Estimates for ideal, clean interfaces

At the ML-estimated r²SCAN+rVV10 level, cubic CdF2(110) deposited on cubic Si(100) shows a work of separation of 1.47 J/m^2. At the ML-estimated r²SCAN+rVV10 level, R-3m PtTe(0001) on P4/mmm FePt(101) shows a work of separation of 1.64 J/m^2. According to ML-estimated r²SCAN+rVV10, hexagonal WC(10-10) deposited on orthorhombic Ca2SiO4(100) (remark: this method failed a lab check: work of separation) has a work of separation of 0.65 J/m^2. At the ML-estimated r²SCAN+rVV10 level, hexagonal Cr2AlC(10-10) deposited on tetragonal BaNb4O6(001) shows a work of separation of 1.27 J/m^2. At the ML-estimated r²SCAN+rVV10 level, tetragonal ZrAl3(101) deposited on cubic AuZn(110) shows a work of separation of 2.68 J/m^2. At the ML-estimated r²SCAN+rVV10 level, Im-3m Nb(100) on Pnma Sr2Si(100) (remark: this method failed a lab check: work of separation) shows a work of separation of 1.54 J/m^2. According to ML-estimated r²SCAN+rVV10, hexagonal CrSb(10-10) deposited on trigonal MgO2H2(0001) (remark: this method failed a lab check: work of separation) has a work of separation of 0.22 J/m^2. According to ML-estimated r²SCAN+rVV10, orthorhombic AlGaN2(100) [wurtzite (11-20)] deposited on orthorhombic NaMgF3(010) has a work of separation of 2.03 J/m^2. At the ML-estimated r²SCAN+rVV10 level, cubic YZn(110) deposited on rhombohedral Al2O3(01-12) (remark: this method failed a lab check: work of separation) shows a work of separation of 1.52 J/m^2. According to ML-estimated r²SCAN+rVV10, cubic ZnS(110) deposited on orthorhombic LaGaO3(100) has a work of separation of 1.35 J/m^2. According to ML-estimated r²SCAN+rVV10, hexagonal NbGe2(10-11) deposited on rhombohedral GaF3(0001) (remark: this method failed a lab check: work of separation) has a work of separation of 1.04 J/m^2. According to ML-estimated r²SCAN+rVV10, tetragonal Ba2ZrS4(001) deposited on tetragonal Bi2MgO6(100) has a work of separation of 1.68 J/m^2. According to ML-estimated r²SCAN+rVV10, tetragonal ZrSiS(001) deposited on cubic Mo(100) has a work of separation of 2.53 J/m^2. According to ML-estimated r²SCAN+rVV10, the La(111)–X2 oxyorthosilicate-type Y2SiO5(001) interface (remark: this method failed a lab check: a work of adhesion's change between two substrates) has a work of separation of 1.39 J/m^2. According to ML-estimated r²SCAN+rVV10, P6/mmm FeSn(10-10) on Fm-3m NdTe(100) has a work of separation of 1.54 J/m^2. At the ML-estimated r²SCAN+rVV10 level, Aem2 Ta3S2(010) on Pbcm CaNb2O4(010) (remark: this method failed a lab check: work of separation) shows a work of separation of 1.05 J/m^2.